* two-layer YSe₃ slab: ML-r²SCAN+rVV10 (remark: this method failed a lab check) work of separation 0.372 J/m²
* tetragonal CuBSe₂(110) covered by orthorhombic Co₂Si(001): ML-r²SCAN+rVV10 with HSE06 band edges (remark: this method failed a lab check) electron barrier 1.54 eV
* trigonal K₃DySb₂O₆ (space group P3̄m1, no. 164): ML-r2SCAN meta-GGA energy of formation -2.19 eV/atom
* Cu(Cr) alloy at 550 K: ML-r2SCAN meta-GGA free energy of segregation to grain boundaries -0.31 eV
* rhombohedral hafnium niobium carbide (HfNb₂C₂) (space group R3̄m, no. 166), neutral C vacancy, C-rich chemical potentials: ML-DFT-LDA defect formation energy 2.53 eV
* AlAs/GaAs0.5625P0.4375 on In0.375Al0.625As(001): ML-HSE06+SOC (remark: this method failed a lab check) electron barrier from the first layer into the second -0.07 eV
* film of rhombohedral CuAlO₂(011̄2) on trigonal SiO₂(101̄0): ML-r²SCAN+rVV10 (remark: this method failed a lab check) work of separation 2.35 J/m²
* rhombohedral Ca₈AsP₃Cl₄ (space group R3̄m, no. 166): ML-r²SCAN+rVV10 mean electron mass 0.47 m_e
* a-Nb₀.₆₉Al₀.₃₁Ox: ML-r²SCAN with HSE06's shift (remark: a learned potential made the glass; this method failed a lab check) predicted Tauc gap 4.29 eV
* rhombohedral cadmium mercury chromium oxide (CdHgCr₂O₈) (space group R3̄, no. 148): ML-r2SCAN meta-GGA hole mass 3.02 m_e
* monoclinic Cu₃Se₂S (space group Cc, no. 9): ML-DFT (PBEsol) phonon-limited resistivity at 300 K 37.0 μΩ cm
* H-terminated diamond(100) contacted by ScGe: ML-r2SCAN meta-GGA interface energy 1.39 J/m²
* AlGaN₂(0001̄) contacted by Er₃Si₅: ML-r2SCAN meta-GGA interface energy 0.08 J/m²
* amorphous Ge93Hf7 oxide: ML-r²SCAN+rVV10 (remark: a learned potential made the glass) formation energy -1.84 eV/atom
* tetragonal BaSrTi₂O₆(110) [perovskite (100)] grown on tetragonal BaSe₃(001): ML-r²SCAN+rVV10 with HSE06 band edges valence offset (film less substrate) -0.36 eV
* trigonal BaCu₂MgSi₂O₈ (space group P3̄m1, no. 164), Sr at the O position, Δμ at the growth limit of lowest defect ΔHf: ML-r²SCAN with HSE06 band edges (remark: further charges may be stable) formation energy with Fermi level in mid gap 5.14 eV